Compound & Symmetry & System & Theory & Remark & Result \\
\hline
K(110) on Sr-ended SrVO3(001) (cubic perovskite structure) & - & - & ML-r2SCAN+rVV10 & this method failed a lab check & ideal work of separation (W$_{sep}$) 0.4 J/m2 \\
MgO(100) [Fm-3m]/TeO$_{2}$(110) [P4$_{1}$2$_{1}$2] heterojunction & - & - & ML-r2SCAN+rVV10 with HSE06 band edges & - & VBM of MgO relative to TeO$_{2}$ -0.1 eV \\
MoSeS & R3m & $\mathrm{V_{S}}$ & ML-HSE06 hybrid DFT & further charges may be stable & charge-state transition level (0/−1) referenced to the VBM 0.8 eV \\
Cs2ReCl4F2 & C2/m & - & ML-r2SCAN+rVV10 & - & hole mass 12 m_0 \\
In$_{5}$CrDy & Pm-3m & - & ML-r2SCAN meta-GGA & - & unscreened plasma frequency 4.6 eV \\
melt-quenched amorphous AsTeSe (atomic ratio As:Te:Se = 5:67:28) & - & - & ML-r2SCAN+rVV10 & a learned potential made the glass & E-modulus 18 GPa \\
WB2 on InAlAs2(001) & - & - & ML-r2SCAN with HSE06 band edges & this method failed a lab check & Φ$_{Bn}$ 0.5 eV \\
melt-quenched amorphous Hf$_{32.2}$Y$_{5.7}$O$_{40.4}$N$_{21.7}$ & - & - & ML-r2SCAN+rVV10 & a learned potential made the glass & E-modulus 153 GPa \\
β-(Al$_{x}$Ga$_{1-x}$)$_{2}$O$_{3}$ (x = 0.625)/β-(Al$_{x}$Ga$_{1-x}$)$_{2}$O$_{3}$ (x = 0.75) heterostructure grown on β-Ga$_{2}$O$_{3}$(−201) & - & - & an ML model of a dielectric-dependent hybrid + SOC & this method failed a lab check & VBM of β-Al$_{1.25}$Ga$_{0.75}$O$_{3}$ relative to β-Al$_{1.5}$Ga$_{0.5}$O$_{3}$ 0.1 eV \\
melt-quenched amorphous GaGeTeS (atomic ratio Ga:Ge:Te:S = 20:22:47:11) & - & - & an ML model of a learned potential & - & density 5.0 g/cm³ \\
MoNdSr$_{2}$O$_{6}$ & P-1 & - & ML-r2SCAN+U & 4f levels left out & predicted bandgap energy 1.1 eV \\
WNiMg$_{2}$O$_{6}$ & R3 & - & ML-r2SCAN meta-GGA & - & ε$_{∞}$ 4.6 \\